These calculated values have been blurred a little, so none is exact.

For GaAs/Mg0.6875Hg0.3125S, pseudomorphic on GaAs(110), the valence band offset ΔEv (positive if lower in Hg0.3125Mg0.6875S) at the approximate HSE06 with spin–orbit coupling level of theory is 1.63 eV.
Q: What is the approximate r2SCAN+rVV10 with HSE06 band edges conduction band offset ΔEc (positive if lower in SrBi2Ta2O9) for a LaCuOS(001) [P4/nmm]/SrBi2Ta2O9(100) [Cmc2_1] stack? A: about 1.36 eV.
Modelling ZrNI/MgAl2Se4 bilayer (remark: this method failed a lab check: barrier for holes) with approximate r2SCAN+rVV10 with HSE06 band edges, one finds that the valence band offset ΔEv (positive if lower in ZrNI) is about -0.67 eV.
The valence band offset ΔEv (positive if lower in ZrO2) for P-3m1 Nd2O3(01-11) on Pca21 ZrO2(100) (remark: 4f levels left out), according to approximate r2SCAN+rVV10 with HSE06 band edges, is 1.0 eV.
Note on vacancy-mediated Zn diffusion on the Rh sublattice in Rh: binding energy between a solute atom and a vacancy (positive if favourable) with approximate r²SCAN is 0.01 eV.
In this work, the migration barrier for 3D percolation for Hf_i diffusion in MgO (charge state +4) (remark: 1 of the search's elastic bands or relaxations gave no result, which could hide a lower path; r2SCAN's barrier changed by +1.18 eV from the smaller supercell to the larger, so it may not be converged in the cell's size; In r2SCAN another form that isn't compact lies up to 0.4 eV below the one that the barrier counts from) at the approximate HSE level is about 3.89 eV.
System: a substitutional tin impurity at the amorphous-Ti0.62Si0.38-on-Si contact (sample 2, atomic plane 1, Si site 1, first shell of 2 Ti and 5 Si); functional: approximate r2SCAN (VASP, unrelaxed, k points: 4, spin orbit: False); energy change on segregation from the bulk: 0.65 eV.
